Surrogate-model predictions (not simulated directly).

- LiSe₆Te₂Tl₃ [C2/m, No. 12]: ML-DFT-r2SCAN Tr(κ_L)/3 of the isotopically pure material at 300 K (BTE, r2SCAN functional) 0.47 W/mK
- CuLaTe₂ [C2/m, No. 12], T/K = 300: ML-r2SCAN+rVV10 phonon thermal conductivity of the isotopically pure crystal 2.11 W/mK
- ordered MgSe₀.₂S₀.₈ [P3m1, No. 156], T/K = 300: ML-DFT-r2SCAN phonon thermal conductivity of the isotopically pure crystal 18.3 W/mK
- As₂Ca₂Mg [Ibam, No. 72]: ML-r2SCAN+rVV10 Tr(κ_L)/3 of the isotopically pure material at 300 K (BTE, r2SCAN functional) 2.66 W/mK